Machine-learning estimates for possibly hypothetical materials (not simulated directly)

Within ML-evGW0, In2AlMg6Li3Se12 in I-4 is found to have a predicted band gap of 4.12 eV.

Eu5C8N in P2_1/c was studied in ML-HSE06 hybrid DFT, where its predicted band gap equals 0.76 eV.

Within ML-HSE06+D3, Zr6NiTe14 in R-3 is found to have a predicted band gap of 0.00 eV.

Mo2NbKTe6 in C2 was studied in ML-HSE06 hybrid DFT, where its predicted band gap equals 0.90 eV.

Na4LaCe3S8 in R-3m was studied in ML-HSE06 hybrid DFT, where its predicted band gap equals 2.97 eV.

Within ML-HSE06 hybrid DFT, Au4Pd3NiMg2 in P-4m2 is found to have a predicted band gap of 0.00 eV.

HfSe3 in P21/m was studied in ML-GW (G0W0 from r2SCAN), where its predicted band gap equals 1.19 eV.

MgNa2SiS4 in C2/c was studied in ML-HSE06 hybrid DFT, where its predicted band gap equals 4.10 eV.

Within ML-HSE06 hybrid DFT, Rb3SrCd2F9 in P-3m1 is found to have a predicted band gap of 6.15 eV.

Rb2K3AuAs2 in P63/mmc was studied in ML-HSE06 hybrid DFT, where its predicted band gap equals 0.95 eV.

Within ML-evGW0, Al2Mg3N4 in C2/c is found to have a predicted band gap of 4.82 eV.

CuTaO4 in Cmmm was studied in ML-HSE06 hybrid DFT, where its predicted band gap equals 1.49 eV.

Within ML-HSE06 hybrid DFT, BaCoRhIn2 in I-4m2 is found to have a predicted band gap of 0.00 eV.

Y2Ti3Cr5S15 in P4/n was studied in ML-HSE06 hybrid DFT, where its predicted band gap equals 0.76 eV.

Mn6SnPo4 in I4/mmm was studied in ML-HSE06 hybrid DFT, where its predicted band gap equals 0.98 eV.

Within ML-HSE06 hybrid DFT, Ag2TeScSe4 in I-4 is found to have a predicted band gap of 0.00 eV.

Ba5As2Al2IrO13Cl in P6_3/mmc was studied in ML-HSE06 hybrid DFT, where its predicted band gap equals 3.82 eV.

Within ML-HSE06 hybrid DFT, P3BrCl14 in I4/m is found to have a predicted band gap of 3.15 eV.

SiMo2PtO10 in Fm-3m was studied in ML-HSEsol, where its predicted band gap equals 2.93 eV.

Within ML-HSE06 hybrid DFT, Ag4BiF10 in I4/m is found to have a predicted band gap of 0.05 eV.

Within ML-HSE06 hybrid DFT, Sc2PtS4 in C2/c is found to have a predicted band gap of 1.63 eV.

Within ML-HSE06 hybrid DFT, Ir25Co3Fe2V5Mn5 in Cmm2 is found to have a predicted band gap of 0.00 eV.

LiBrO3 in Pnma was studied in ML-HSE06 hybrid DFT, where its predicted band gap equals 6.06 eV.

Within ML-HSE06 hybrid DFT, AgCo3H2P3Se12 in C2/c is found to have a predicted band gap of 1.41 eV.

Sn4Mn2Ti3Ba9O27 in Fdd2 was studied in ML-HSE06 hybrid DFT, where its predicted band gap equals 2.70 eV.

Within ML-G0W0 with spin-orbit coupling, calcium zirconate in Ama2 is found to have a predicted band gap of 5.97 eV.

Within ML-HSE06 hybrid DFT, W2InCsO8 in C2/c is found to have a predicted band gap of 4.97 eV.

Within ML-evGW0, In3BiO6 in Ia-3 is found to have a predicted band gap of 2.91 eV.

Within ML-HSE06 hybrid DFT, CuCs2Sb in P-3m1 is found to have a predicted band gap of 1.41 eV.

Within ML-HSE06 hybrid DFT, Li2CrMo3O13 in P1 is found to have a predicted band gap of 3.55 eV.

LuLa4ON4 in C2/m was studied in ML-HSE06 hybrid DFT, where its predicted band gap equals 0.00 eV.

Within ML-HSE06 hybrid DFT, double perovskite OsSm2LiO6 (remark: 4f levels left out) is found to have a predicted band gap of 2.53 eV.